formula, space group, system, theory, tensile surface stress averaged over directions [N/m]
Tc2ErGe2(101), I4/mmm, -, ML-r2SCAN, 0.80
Pt, Fm-3m, (100) surface, ML-r2SCAN, 3.46
Sc4PSe5(001), C2/m, -, ML-r2SCAN, 0.01
CoGdSb2(101), P4/nmm, -, ML-r2SCAN, 0.99
CrV2Zr3As3(001), I4/mmm, -, ML-r2SCAN, 0.14
BiSi, Cmcm, (110) surface, ML-r2SCAN, 0.19
Ti2CaO5(010), Cmcm, -, ML-r2SCAN, 1.29
MoBa3N4(110), C2/c, -, ML-r2SCAN, 0.50